# Machine-learning estimates

Er4Hf2Tl2S11 (P1) was studied in ML-hybrid DFT (HSE06) (remark: 4f levels left out), where its predicted band gap equals 2.20 eV.
Within ML-DFT (r2SCAN), rhombohedral Be2Ga3BO8 (R3) is found to have a hole effective mass mp* of 5.0 mₑ.
melt-quenched amorphous C0.59Si0.41 (1.848 g/cc) was studied in ML-r2SCAN+rVV10 (remark: a learned potential made the glass), where its modulus of elasticity equals 118 GPa.
Within ML-DFT (r2SCAN), As and Ni on each other's sites in CaNi5As3 (Cmcm) (charge: 0) is found to have a formation energy of a close antisite pair of 2.61 eV.
Within ML-DFT (r2SCAN), the (010) surface of TiCuAg2 (Pmmn) is found to have a specific surface energy of 1.44 J/m2.
In0.1875Ga0.8125Sb/GaAs on InP(001) was studied in ML-HSE06 + SOC (remark: this method failed a lab check), where its VBO (In0.1875Ga0.8125Sb relative to GaAs) equals 0.75 eV.
melt-quenched amorphous Zr0.5Al0.27Hf0.23O1.865 was studied in ML-r2SCAN with HSE06's shift (remark: a learned potential made the glass; this method failed a lab check), where its predicted Tauc bandgap Eg equals 5.29 eV.
A substitutional antimony impurity at the germanium site in tetragonal GeS2 (I4_1/acd) was studied in ML-r2SCAN+rVV10 with HSE06 band edges (remark: further charges may be stable), where its transition level ε(1+/0) measured from the VBM equals 1.74 eV.
Within ML-r2SCAN with HSE06 band edges, LaNi5 on a GaN(000-1) substrate (remark: this method failed a lab check) is found to have a barrier height ΦBn of 1.43 eV.
bilayer InTe2Cl was studied in ML-r2SCAN+rVV10 (remark: this method failed a lab check), where its reversible work of separation per unit interface area equals 0.286 J/m2.
Al6V4Ni10Rh (P1) was studied in ML-DFT (r2SCAN), where its plasma energy ħω_p equals 1.82 eV.
Within ML-r2SCANh, Tm4In4Se9S3 (P21) is found to have a ΔHf of -1.50 eV/atom.
Pt6PbSi (P3m1) was studied in ML-DFT (r2SCAN), where its predicted band gap equals 0.00 eV.
orthorhombic HfFe5B2 (Immm) was studied in ML-hybrid DFT (HSE06), where its predicted band gap equals 0.00 eV.
The (110) face of tetragonal Sr3TiO5 (P4/mmm) was studied in ML-DFT (r2SCAN), where its IP equals 4.08 eV.
Within ML-HSE06 + SOC, Si0.78125Ge0.21875/ZnSe on Ge(110) (remark: this method failed a lab check) is found to have a CBO (ZnSe relative to Si0.78125Ge0.21875) of 0.25 eV.